A fitted model's guesses for materials that may not exist:

compound & functional & remark & W_sep [J/m^2] \\
\hline
rock salt-type NbN(001)–Ir(111) interface & ML-r2SCAN+rVV10 & this method failed a lab check & 3.6 \\
TiSi2(010) (C49 type)–Rh(001) interface & ML-r2SCAN+rVV10 & this method failed a lab check & 5.2 \\